Properties predicted by machine learning for known or invented materials.

SrMn4O6 (space group P2_1, No. 4)
functional: ML-r2SCAN+U
bulk elastic modulus: 124 GPa

Cs4Mg3H10 (space group Cmce, No. 64), Co-on-Mg substitution
functional: ML-r2SCAN with HSE06 band edges
remark: further charges may be stable
acceptor level (0/-) above Ev: 3.34 eV

amorphous AlSbTe (atomic ratio Al:Sb:Te = 6:45:49)
functional: ML-r2SCAN+rVV10
remark: a learned potential made the glass
formation energy per atom (E_form): -0.02 eV/atom

Cs4OF2 (space group I4/mmm, No. 139)
functional: ML-r²SCAN
predicted bandgap energy: 1.16 eV

Cs2CaTe2 (space group Ibam, No. 72)
functional: ML-r²SCAN
remark: without LO-TO splitting
highest-frequency Γ mode without LO–TO splitting: 216 cm^-1

Pmn21 Ag3AsS4(110) on P63/mmc SrCuAs(11-20), fit 2
functional: ML-r2SCAN+rVV10 with HSE06 band edges
Ev(film) - Ev(substrate): -1.42 eV

LiNb3O8 (space group Cmcm, No. 63), Nb vacancy defect
functional: ML-r2SCAN with HSE06 band edges
remark: further charges may be stable
acceptor level (0/-) above Ev: 1.80 eV

YRhB2O6 (space group C2/c, No. 15)
functional: ML-r2SCAN, quasi-harmonic to first order
mean linear thermal expansion coefficient at 300 K from r2SCAN: 4.9 ×10⁻⁶ K⁻¹